Surrogate-model predictions

Q: What does ML-estimated r2SCAN+rVV10 give for LiCoO₂(0001) on a La₂Pd₂O₅(110) substrate?
A: The ideal work of separation is 1.48 J m-2.

Task: estimate the ML-estimated r2SCAN+rVV10 result for Pb(111)/rutile-type GeO₂(100) (remark: this method failed a lab check: a work of adhesion's change between two substrates).
Answer: ideal work of separation 0.47 J m-2

Task: estimate the ML-estimated r2SCAN+rVV10 result for Cu₂GeTe₃(010) on a FePt(101) substrate.
Answer: ideal work of separation 1.56 J m-2

Q: What does ML-estimated r2SCAN+rVV10 give for P6/mmm HfB2(0001) on R-3 MgPSe3(0001) (remark: this method failed a lab check: work of separation)?
A: The ideal work of separation is 3.35 J m-2.